Surrogate-model predictions for possibly hypothetical materials (not simulated directly):

Calculations on CsAgO(110) contacted by CuAl₂(101) with ML-r2SCAN+rVV10 with HSE06 band edges (remark: this method failed a lab check) yield an electron barrier of 0.55 eV.

Calculations on Zr₂N₂S(0001) contacted by Pd₃Sn(111) with ML-r2SCAN+rVV10 with HSE06 band edges (remark: this method failed a lab check) yield an electron barrier of 0.09 eV.

Calculations on cubic ZnS(110) contacted by Fe₄N(100), coincidence cell 3 with ML-r2SCAN+rVV10 with HSE06 band edges (remark: this method failed a lab check) yield an electron barrier of 1.25 eV.

With ML-r2SCAN+rVV10 with HSE06 band edges, we obtain for R-3m PtCoO2(01-12) on I41/a SrZnF4(001) (remark: this method failed a lab check) an electron barrier of 2.53 eV.

With ML-r2SCAN+rVV10 with HSE06 band edges, we obtain for Sb₂Te₃(0001) contacted by TiC(100) (remark: this method failed a lab check) an electron barrier of -0.12 eV.

Calculations on GaAs(110) contacted by PtGe₂(110) with ML-r2SCAN+rVV10 with HSE06 band edges (remark: this method failed a lab check) yield an electron barrier of 0.93 eV.

Calculations on BaO₂H₂(001) contacted by Ta₂GaC(0001) with ML-r2SCAN+rVV10 with HSE06 band edges (remark: this method failed a lab check) yield an electron barrier of 1.92 eV.

With ML-r2SCAN+rVV10 with HSE06 band edges, we obtain for ZrCl₂(0001) contacted by PtIn₂(111) (remark: this method failed a lab check) an electron barrier of 0.83 eV.

Calculations on Fm-3m Ag(100) on F-43m ScPdSb(100) with ML-r2SCAN+rVV10 with HSE06 band edges (remark: this method failed a lab check) yield an electron barrier of 0.44 eV.

Calculations on P6/mmm NbB2(10-11) on P-62m SrP(10-10) with ML-r2SCAN+rVV10 with HSE06 band edges (remark: this method failed a lab check) yield an electron barrier of 0.32 eV.

With ML-r2SCAN+rVV10 with HSE06 band edges, we obtain for BAsO₄(100) contacted by LaRh₂(111), coincidence cell 2 (remark: this method failed a lab check) an electron barrier of 1.46 eV.

Calculations on cubic GaN(110) contacted by Ta₂Se₃(10-1) with ML-r2SCAN+rVV10 with HSE06 band edges (remark: this method failed a lab check) yield an electron barrier of 1.22 eV.

With ML-r2SCAN+rVV10 with HSE06 band edges, we obtain for SrHfO₃(001) contacted by Au(111) (remark: this method failed a lab check) an electron barrier of 2.82 eV.

With ML-r2SCAN+rVV10 with HSE06 band edges, we obtain for BaSiO₃(001) contacted by SrRuO₃(010) (remark: this method failed a lab check) an electron barrier of 2.81 eV.

Calculations on TbPO₄(110) contacted by Cu(111) with ML-r2SCAN+rVV10 with HSE06 band edges (remark: this method failed a lab check; 4f levels left out) yield an electron barrier of 3.29 eV.

Calculations on SrTa₂O₆(100) contacted by V(110) with ML-r2SCAN+rVV10 with HSE06 band edges (remark: this method failed a lab check) yield an electron barrier of 0.29 eV.

Calculations on InPO₄(010) contacted by Zr₅Al₃C(0001) with ML-r2SCAN+rVV10 with HSE06 band edges (remark: this method failed a lab check) yield an electron barrier of 0.94 eV.

Calculations on Pm-3m NbRh3(111) on P-3m1 CaCd2Sb2(0001) with ML-r2SCAN+rVV10 with HSE06 band edges (remark: this method failed a lab check) yield an electron barrier of 0.20 eV.

With ML-r2SCAN+rVV10 with HSE06 band edges, we obtain for BaNiO₃(11-20) contacted by InTe(100) (remark: this method failed a lab check) an electron barrier of 0.43 eV.

Calculations on NdRhO₃(100) contacted by Ti(0001) with ML-r2SCAN+rVV10 with HSE06 band edges (remark: this method failed a lab check; 4f levels left out) yield an electron barrier of 0.65 eV.

With ML-r2SCAN+rVV10 with HSE06 band edges, we obtain for LuNbO₄(110) contacted by HfB₂(10-11) (remark: this method failed a lab check) an electron barrier of 1.32 eV.

With ML-r2SCAN+rVV10 with HSE06 band edges, we obtain for LaSeF(10-12) contacted by PtCoO₂(11-20), coincidence cell 2 (remark: this method failed a lab check) an electron barrier of 0.97 eV.

With ML-r2SCAN+rVV10 with HSE06 band edges, we obtain for P63/mmc Co(10-10) on R-3m CaCN2(11-20), fit 2 (remark: this method failed a lab check) an electron barrier of 2.39 eV.

Calculations on SrTiO₃(110) contacted by ZrTe₂(0001) with ML-r2SCAN+rVV10 with HSE06 band edges (remark: this method failed a lab check) yield an electron barrier of 1.21 eV.

Calculations on rhombohedral GeTe(11-20) contacted by Zr₃Te(110) with ML-r2SCAN+rVV10 with HSE06 band edges (remark: this method failed a lab check) yield an electron barrier of 0.51 eV.

Calculations on GaP(110) contacted by PtTe₂(0001) with ML-r2SCAN+rVV10 with HSE06 band edges (remark: this method failed a lab check) yield an electron barrier of 1.28 eV.

With ML-r2SCAN+rVV10 with HSE06 band edges, we obtain for tetragonal ZrO₂(100) contacted by TaAs₂(100) (remark: this method failed a lab check) an electron barrier of 1.79 eV.

Calculations on Lu₂Si₂O₇(110) contacted by NbRh₃(100) with ML-r2SCAN+rVV10 with HSE06 band edges (remark: this method failed a lab check) yield an electron barrier of 2.02 eV.

Calculations on CaWO₄(112) contacted by LiZn(111) with ML-r2SCAN+rVV10 with HSE06 band edges (remark: this method failed a lab check) yield an electron barrier of 0.54 eV.

Calculations on I4/mmm La2BiO2(101) on Fm-3m BaF2(111), fit 2 with ML-r2SCAN+rVV10 with HSE06 band edges (remark: this method failed a lab check) yield an electron barrier of 1.94 eV.

Calculations on Te(10-10) contacted by NbSi₂(10-10) with ML-r2SCAN+rVV10 with HSE06 band edges (remark: this method failed a lab check) yield an electron barrier of 0.35 eV.

With ML-r2SCAN+rVV10 with HSE06 band edges, we obtain for HoZnSb(100) [F-43m] contacted by Au(100) (remark: this method failed a lab check; 4f levels left out) an electron barrier of 0.34 eV.